# Neural-network predictions for materials that may not exist

With ML-hybrid DFT (HSE06), we obtain for aluminum replacing germanium in Ag$_{4}$HgGe$_{2}$S$_{7}$ (Cc) (remark: further charges may be stable) a transition level below conduction band (0/-1) of 1.54 eV.
With ML-r2SCAN+rVV10 with HSE06 band edges, we obtain for phosphorus replacing sulfur in TlIn$_{3}$S$_{5}$ (P2$_{1}$/m) (remark: further charges may be stable) a transition level below conduction band (0/-1) of 1.72 eV.
Calculations on Li on Cd's site in Cd5TeS4 (I-4m2) with ML-hybrid DFT (HSE06) (remark: further charges may be stable) yield a transition level below conduction band (0/-1) of 1.30 eV.
With ML-DD-RSH-CAM, we obtain for antimony replacing germanium in Ge$_{3}$Si$_{13}$ (P1) (remark: further charges may be stable) a transition level below conduction band (0/-1) of 0.01 eV.